These calculated values have been blurred a little, so none is exact.

For a system consisting of In-doped Pd at 550 K, the approximate r2SCAN Gibbs energy of GB segregation is -0.20 eV.
Here the trap level Et − Ev (0/2-) for N on O's site next to interstitial H in cubic Sc2O3 (Ia-3) is given by approximate PBE0 as 5.2 eV.
Approximate HSE06 metastable trap depth Ec − Et (-/2-) for Ca on La's site next to a vacancy of La in rhombohedral LaAlO3 (R-3c): 4.25 eV.
The short answer is that the approximate r²SCAN+rVV10 work of separation for Cu3TaSe4(100) (P-43m) on Cs2TeBr6(100) (Fm-3m) is 0.37 J m-2.
For the F–Ga complex (F_O–Ga_Mg) in rock-salt magnesium oxide, we find the approximate r2SCAN binding energy Eb (> 0 is attractive) for (F_O-Ga_Mg)^{••} from F_O^{•} + Ga_Mg^{•} to be -0.3 eV.
Approximate r2SCAN E_seg (relative to bulk GaSb) for Cd in place of Ga at the interface of InAs on GaSb(001) (1.33×10¹⁴ per cm²): about 0.00 eV.
Turning to the Hf–vacancy complex (Hf_Ga–V_O) in beta-gallium oxide (C2/m), the approximate PBE0 binding energy Eb (> 0 is attractive) for (Hf_Ga-V_O)^{•} from Hf_Ga^{•} + V_O^{×} amounts to 0.0 eV.
When Se in a void of the film (site 2, with 2 Ti and 6 Si as neighbours) at a contact of amorphous Ti0.50Si0.50 on Si, sample 1 is treated with approximate r²SCAN (VASP, relaxed, k points: 4), the E_seg (bulk → site) is -2.0 eV.
The entry for Re migration by the vacancy mechanism in Nb (Im-3m, bcc, on Nb's site, paired with a vacancy of Nb) records the approximate r2SCAN Arrhenius activation energy for diffusion as 5.2 eV.
System: a NiTe2 contact to 1L MoSSe (S side down) (remark: this method failed a lab check: a barrier's change between two contacts, against spectra); functional: approximate r²SCAN+rVV10 with HSE06 band edges; hole barrier height: 1.34 eV.
The approximate r²SCAN+rVV10 with HSE06 band edges prediction for the conduction band offset Ec(WSe2) − Ec(BaCu2O2) of the WSe2(0001) (P6_3/mmc)/BaCu2O2(100) (I4_1/amd) heterointerface is -2.0 eV.
The approximate r²SCAN+rVV10 with HSE06 band edges conduction band offset Ec(Ag2O3) − Ec(SrV2O6) for the Ag2O3(110) (Fdd2)/SrV2O6(101) (Pnma) heterointerface is -1.98 eV.
This section concerns the B–La complex (B_Si–La_Hf) in zircon-type hafnium silicate, whose binding energy Eb (> 0 is attractive) for (B_Si-La_Hf)′ from B_Si^{×} + La_Hf′ in approximate r2SCAN is about 0.4 eV.
The table lists the approximate r²SCAN+rVV10 with HSE06 band edges conduction band offset Ec(BaNb2O6) − Ec(Si) for C2221 BaNb2O6(021) on Fd-3m Si(100) as about -0.67 eV.
For a system consisting of interstitial H at the In0.25Ga0.75N/GaN(0001) interface (impurity sheet density 0.95×10¹⁴ cm⁻²), the approximate r2SCAN E_seg (relative to bulk In0.25Ga0.75N) is about -0.1 eV.
